Estimates from a network trained on simulations for materials that may not exist (not first-principles results):

[ML-HSE06 hybrid DFT] AcPtAs [P213]: predicted electronic band gap = 0.00 eV
[ML-r2SCAN meta-GGA] Ca3(AlO3)As [P63/mmc], at 300 K: lattice thermal conductivity without isotope scattering = 3.7 W m-1 K-1
[ML-r²SCAN+rVV10] a-(Al2O3)0.639(BaO)0.361 (remark: a learned potential made the glass): mass density ρm = 3.68 g cm⁻³
[ML-r²SCAN+U+rVV10 on a learned potential's paths] MgNiBr4 [R-3m], migration of the nickel interstitial, ion charge: 2, path: the easiest: migration barrier Em = 1.14 eV
[ML-HSE06 hybrid DFT] KGe3H [P1] (remark: without LO-TO splitting): highest Γ-point phonon frequency = 1538 1/cm
[ML-r²SCAN with HSE06 band edges] CsRbCuF4 [Cmcm], point defect Vac_Cu, in the growth that favours it most (remark: further charges may be stable): formation energy ΔEf with the Fermi level at the center of the bandgap = 0.81 eV
[ML-HSE06 with spin–orbit coupling] InAs/AlP0.5Sb0.5 on InP(001) (remark: this method failed a lab check): conduction band discontinuity ΔEc (positive if higher in the second layer) = 0.81 eV
[ML-r2SCAN meta-GGA] Nb dissolved in W at 900 K: Gibbs energy of GB segregation = -0.29 eV
[ML-r2SCAN meta-GGA] KZnB3O6 [P-1]: high-frequency relative permittivity = 2.51
[ML-r2SCAN meta-GGA] Sr2AuInO4 [P4/mmm]: ε(0) = 13.1
[ML-r²SCAN+U] Mn6OCl11 [C2] (remark: without LO-TO splitting): highest Γ-point phonon frequency = 413 1/cm
[ML-r2SCAN meta-GGA] Cs3Na3Hf3GaTe9Se [P-1]: CBM effective mass = 1.51 mₑ
[ML-r²SCAN+rVV10 with HSE06 band edges] PtP2(110) [Pa-3] with a HfO2(111) [Fm-3m] overlayer, coincidence cell 2: valence band discontinuity ΔEv (positive if higher in the film) = -2.49 eV
[ML-r²SCAN with HSE06's shift] amorphous Y44Ti34Al22 oxide (remark: a learned potential made the glass; this method failed a lab check): predicted Tauc-plot optical bandgap = 4.50 eV
[ML-r2SCAN meta-GGA] Sc3CuSe2S4 [P-6m2]: Drude plasma energy ħΩ_p = 2.26 eV
[ML-r2SCAN meta-GGA] amorphous Si59Ta20Ti15La6 oxide (remark: a learned potential made the glass): predicted Eg (with band tails) = 3.48 eV